cubic TlPS [P213] / ML-DFT (r2SCAN) / effective mass of a hole (m*_h) 0.75 m_e
tetragonal HgAsS2 [P-4m2] / ML-r2SCAN+rVV10 / modulus of rigidity 9.3 GPa
(3 1 -1) monoclinic Mg5Si9N14 surface [C2/m] / ML-DFT (r2SCAN) / surface energy σ 1.81 J/m^2
triclinic Ba2Sr2Ti4GaN9 [P-1], 300 K / ML-DFT (r2SCAN) / lattice thermal conductivity without isotope scattering 3.4 W/m·K
orthorhombic Ti2CoSi3 [C2221], migration of the Si vacancy, path: the easiest / ML-r2SCAN on a learned potential's paths / diffusion barrier 0.57 eV
Ti0.72Hf0.21P0.07Ox glass / ML-r2SCAN+rVV10 (remark: a learned potential made the glass) / E_form -3.33 eV atom⁻¹
tetragonal LaYFe2Co2SbSi3 [P4mm] / ML-DFT (PBEsol) / modulus of rigidity 78 GPa
Sb0.44S0.33Ga0.2Se0.03 glass / ML-r2SCAN with HSE06's shift (remark: a learned potential made the glass; this method failed a lab check) / predicted Tauc band gap 0.56 eV
Ge0.61Zn0.29Ga0.1Ox glass / ML-r2SCAN+rVV10 (remark: a learned potential made the glass) / mass density ρ_m 4.60 g/cm³
orthorhombic Li3Cd9Te6Pd4S2 [Immm] / ML-DFT (r2SCAN) / modulus of rigidity 18.4 GPa
Hf0.42Se0.29Si0.22Sb0.07 glass / ML-r2SCAN+rVV10 (remark: a learned potential made the glass) / Young's modulus of elasticity 82 GPa
rhombohedral SrLa12Sn3Pd9Pt12 [R3m] / ML-DFT (r2SCAN) / enthalpy of formation -1.07 eV atom⁻¹
monoclinic CsZnI3 [C2/c] / ML-hybrid DFT (HSE06) / predicted bandgap 3.90 eV
rhombohedral K2AgAlSbAs [R3] / ML-DFT (r2SCAN) / electronic dielectric constant 8.3
monoclinic Cr9Mo6Rh20C3N2 [Cm] / ML-DFT (r2SCAN) / Drude plasma energy ħΩ_p 2.32 eV
La0.79Ta0.21Ox glass / ML-r2SCAN with HSE06's shift (remark: a learned potential made the glass; this method failed a lab check) / predicted Tauc band gap 5.06 eV
orthorhombic CaHf7O15 [Cmm2] / ML-hybrid DFT (HSE06) / electronic dielectric constant 3.93
monoclinic Ag2ZnIn2S5 [Cm], Al dopant on a Zn site (AlZn) / ML-DD-RSH-CAM (remark: further charges may be stable) / (1+/0) level relative to the valence band maximum 1.62 eV
triclinic Ca3YCoHf5Ti6O28 [P1] / ML-r2SCAN+rVV10 / predicted bandgap 2.03 eV
tetragonal Sr4Al6O12Se [P42mc] / ML-GW (G₀W₀@r2SCAN) / predicted bandgap 5.60 eV
trigonal Rh3AsS3 [P-3] / ML-DFT (r2SCAN) / Drude plasma energy ħΩ_p 1.72 eV
β-(In0.25Ga0.75)2O3–β-(In0.125Ga0.875)2O3 heterointerface on β-Ga2O3(010) / an ML model of a dielectric-dependent hybrid with spin–orbit coupling (remark: this method failed a lab check) / conduction-band offset (β-In0.25Ga1.75O3 minus β-In0.5Ga1.5O3) 0.27 eV
triclinic Li2AgP4O12 [P-1], neutral O-site vacancy (VO), O-rich / ML-DFT (r2SCAN) / E_form 2.11 eV
Al6ON3 [P3m1] / ML-PBEsol+U (remark: without LO-TO splitting) / highest optical phonon frequency at Γ 726 cm^-1